Formula, Space group, System, Theory, Remark, Result
H in Al at 500 K, -, -, ML-r²SCAN, -, ΔG_seg at grain boundaries -0.2 eV
MgZn2SeO6, C2/c, "Zn_Mg, in the growth limit that most favours this defect", ML-r²SCAN with HSE06 band edges, further charges may be stable, formation energy for EF in the middle of the band gap 0.2 eV
Ti(0001) (P6_3/mmc)/SrIn2P2(0001) (P6_3/mmc) Schottky contact, -, -, ML-r²SCAN+rVV10 with HSE06 band edges, this method failed a lab check, Schottky barrier Φn 0.9 eV
monolayer MoTe2 on Zn(0001), -, -, ML-r²SCAN+rVV10, -, unrelaxed work of adhesion 0.5 J/m^2